Approximate values from a learned model for real and hypothetical materials:

Calculations on K4PoSe (P4/mmm) with ML-r2SCAN+rVV10 shifted to the HSE06 gap yield an energy at which direct absorption first reaches 10 per micrometre of 3.35 eV. With ML-r2SCAN shifted to the HSE06 gap, we obtain for Ba2ZnSnO5 (Cmc21) an energy at which direct absorption first reaches 10 per micrometre of 4.87 eV. Calculations on NdSc3(BO3)4 (C2/c) with ML-r2SCAN shifted to the HSE06 gap yield an energy at which direct absorption first reaches 10 per micrometre of 6.91 eV. Calculations on HfP2O6F2 (P63/m) with ML-r2SCAN+rVV10 shifted to the HSE06 gap yield an energy at which direct absorption first reaches 10 per micrometre of 8.00 eV. With ML-r2SCAN shifted to the HSE06 gap, we obtain for IrMg<sub>2</sub>ZnO<sub>6</sub> (P1) an energy at which direct absorption first reaches 10 per micrometre of 1.90 eV. Calculations on CdPa2O6 (Immm) with ML-r2SCAN shifted to the HSE06 gap yield an energy at which direct absorption first reaches 10 per micrometre of 4.83 eV. With ML-r2SCAN shifted to the HSE06 gap, we obtain for ScLaCr<sub>2</sub>O<sub>6</sub> (Fm-3m) an energy at which direct absorption first reaches 10 per micrometre of 4.83 eV. With ML-r2SCAN+rVV10 shifted to the HSE06 gap, we obtain for RbOH (P2<sub>1</sub>/m) an energy at which direct absorption first reaches 10 per micrometre of 6.40 eV. With ML-r2SCAN+U shifted to the HSE06 gap, we obtain for MoLuMg<sub>2</sub>O<sub>6</sub> (P1) an energy at which direct absorption first reaches 10 per micrometre of 2.95 eV. With ML-r2SCAN+rVV10 shifted to the HSE06 gap, we obtain for ZnBaGeSe<sub>4</sub> (Ama2) an energy at which direct absorption first reaches 10 per micrometre of 3.38 eV. Calculations on Ce<sub>2</sub>CoS<sub>2</sub>O<sub>14</sub>Ir<sub>2</sub> (P-1) with ML-r2SCAN+U shifted to the HSE06 gap yield an energy at which direct absorption first reaches 10 per micrometre of 4.21 eV. Calculations on CrCdO<sub>4</sub>N (C2/m) with ML-r2SCAN shifted to the HSE06 gap yield an energy at which direct absorption first reaches 10 per micrometre of 3.33 eV. With ML-r2SCAN shifted to the HSE06 gap, we obtain for CdMgSe<sub>2</sub> (R-3m) an energy at which direct absorption first reaches 10 per micrometre of 3.15 eV. With ML-r2SCAN+U shifted to the HSE06 gap, we obtain for CoBTeO<sub>6</sub> (C2/c) an energy at which direct absorption first reaches 10 per micrometre of 2.57 eV. Calculations on spinel In<sub>2</sub>MnO<sub>4</sub> with ML-r2SCAN shifted to the HSE06 gap yield an energy at which direct absorption first reaches 10 per micrometre of 4.27 eV. With ML-r2SCAN+rVV10 shifted to the HSE06 gap, we obtain for Hg<sub>2</sub>CdK<sub>3</sub>S<sub>12</sub> (P4<sub>1</sub>) an energy at which direct absorption first reaches 10 per micrometre of 3.10 eV. With ML-r2SCAN+U shifted to the HSE06 gap, we obtain for TiPt<sub>2</sub>CuO<sub>7</sub> (P-1) an energy at which direct absorption first reaches 10 per micrometre of 2.95 eV. With ML-r2SCAN+rVV10 shifted to the HSE06 gap, we obtain for Mn3H5KN4O3S (P21/c) an energy at which direct absorption first reaches 10 per micrometre of 3.91 eV. Calculations on Ni<sub>4</sub>OF<sub>6</sub> (P4/mbm) with ML-r2SCAN+U shifted to the HSE06 gap yield an energy at which direct absorption first reaches 10 per micrometre of 5.80 eV. With ML-r2SCAN shifted to the HSE06 gap+SOC, we obtain for B2 NaH an energy at which direct absorption first reaches 10 per micrometre of 5.28 eV. Calculations on Ta<sub>6</sub>Rb<sub>3</sub>SbO<sub>18</sub> (P2<sub>1</sub>3) with ML-r2SCAN shifted to the HSE06 gap yield an energy at which direct absorption first reaches 10 per micrometre of 4.82 eV. Calculations on Na2CaCl4 (Pbam) with ML-r2SCAN+rVV10 shifted to the HSE06 gap yield an energy at which direct absorption first reaches 10 per micrometre of 7.40 eV. With ML-r2SCAN shifted to the HSE06 gap, we obtain for Pb<sub>2</sub>Hg<sub>4</sub>Zn<sub>3</sub>F<sub>18</sub> (P6<sub>3</sub>/m) an energy at which direct absorption first reaches 10 per micrometre of 4.87 eV. With ML-r2SCAN shifted to the HSE06 gap, we obtain for Ba<sub>2</sub>OClF (C2/m) an energy at which direct absorption first reaches 10 per micrometre of 5.84 eV. With ML-r2SCAN+rVV10 shifted to the HSE06 gap, we obtain for C<sub>10</sub>H<sub>20</sub>P<sub>2</sub>O<sub>8</sub> (Pc) an energy at which direct absorption first reaches 10 per micrometre of 7.51 eV. With ML-r2SCAN shifted to the HSE06 gap, we obtain for Mg<sub>3</sub>Ge<sub>2</sub>Ho<sub>6</sub>O<sub>16</sub> (P-1) an energy at which direct absorption first reaches 10 per micrometre of 6.63 eV. With ML-r2SCAN shifted to the HSE06 gap, we obtain for Rb2Ge4O7 (P-3m1) an energy at which direct absorption first reaches 10 per micrometre of 4.89 eV. Calculations on Bi4V2O11 (P1) with ML-r2SCAN shifted to the HSE06 gap+SOC yield an energy at which direct absorption first reaches 10 per micrometre of 3.88 eV. Calculations on InBeNa<sub>2</sub>F<sub>7</sub> (Imma) with ML-r2SCAN shifted to the HSE06 gap yield an energy at which direct absorption first reaches 10 per micrometre of 8.39 eV. With ML-r2SCAN shifted to the HSE06 gap, we obtain for SrBe2(BO3)F3 (P63) an energy at which direct absorption first reaches 10 per micrometre of 9.61 eV. Calculations on Ir<sub>2</sub>La<sub>2</sub>SrO<sub>7</sub> (P2/c) with ML-r2SCAN shifted to the HSE06 gap yield an energy at which direct absorption first reaches 10 per micrometre of 3.10 eV. With ML-r2SCAN shifted to the HSE06 gap, we obtain for NaSeO<sub>2</sub>F (P-42m) an energy at which direct absorption first reaches 10 per micrometre of 5.73 eV.